Re: ML-estimated melting temperature T_m of MgAl₂Se₄
It's 1400 kelvins.
WSn possesses an ML-estimated fusion temperature of 1820 K.
What's the ML-estimated temperature of fusion of SbH₅? It's 177 K.
Table 1. Selected properties of CuPb(PSe3)2. ML-estimated T_m: 894 K
B₂Pt? ML-estimated point of fusion is 1336 K.